AlGaN (6.25% Al)/In$_{0.1875}$Al$_{0.0625}$Ga$_{0.75}$N heterojunction grown on GaN(0001) | ML-HSE06 with spin–orbit coupling (remark: this method failed a lab check) | valence band offset of Al$_{0.0625}$Ga$_{0.9375}$N with respect to In$_{0.1875}$Al$_{0.0625}$Ga$_{0.75}$N -0.2 eV
Ta$_{81}$H$_{19}$ glass (2.014 g/cc) | ML-r2SCAN+rVV10 (remark: a learned potential made the glass) | per-atom formation energy 0.1 eV per atom
AlSb/In$_{0.3125}$Al$_{0.6875}$As$_{0.125}$Sb$_{0.875}$ heterojunction grown on AlSb(110) | ML-HSE06 with spin–orbit coupling (remark: this method failed a lab check) | valence band offset of AlSb with respect to In$_{0.3125}$Al$_{0.6875}$As$_{0.125}$Sb$_{0.875}$ -0.1 eV
Hg(NO$_{3}$)$_{2}$ in P6$_{3}$mc | ML-G0W0 with spin-orbit coupling | estimated band-gap energy 4.8 eV